ML estimates for real and hypothetical materials (not calculations).

When monoclinic Cu3H27C28N3O17 (space group #14) is calculated with ML-r2SCAN+rVV10, the VB1–VB2 splitting in the spin channel of the VBM is 0.039 eV.
We ran ML-DFT (r2SCAN) on monoclinic TlCoHfS3 (space group #11) and found that its VB1–VB2 splitting in the spin channel of the VBM is 0.104 eV.
When MnSb2O4 (space group P42/m) is calculated with ML-r2SCAN+U, the VB1–VB2 splitting in the spin channel of the VBM is 0.004 eV.
When monoclinic Pb2CeF8 (space group #12) is calculated with ML-DFT (r2SCAN), the VB1–VB2 splitting in the spin channel of the VBM is 0.148 eV.
We ran ML-r2SCAN+rVV10 on orthorhombic RbCu2I3 (space group #63) and found that its VB1–VB2 splitting in the spin channel of the VBM is 0.006 eV.
We ran ML-r2SCAN+rVV10 on orthorhombic Fr2MnTe2 (space group #72) and found that its VB1–VB2 splitting in the spin channel of the VBM is 0.002 eV.
We ran ML-r2SCAN+U on trigonal NaPbVF6 (space group #163) and found that its VB1–VB2 splitting in the spin channel of the VBM is 0.002 eV.
When trigonal LiMgMnSnF9 (space group #163) is calculated with ML-r2SCAN+U, the VB1–VB2 splitting in the spin channel of the VBM is 0.002 eV.
When monoclinic CuZn3F8 (space group #8) is calculated with ML-DFT (r2SCAN), the VB1–VB2 splitting in the spin channel of the VBM is 0.394 eV.
We ran ML-r2SCAN+U+rVV10 on monoclinic InIrH3 (space group #12) and found that its VB1–VB2 splitting in the spin channel of the VBM is 0.352 eV.
We ran ML-DFT (r2SCAN) on triclinic NaPd4MgV3Se13 (space group #1) and found that its VB1–VB2 splitting in the spin channel of the VBM is 0.052 eV.
When Li3TaMnCu5O10 (space group R-3) is calculated with ML-r2SCAN+U, the VB1–VB2 splitting in the spin channel of the VBM is 0.012 eV.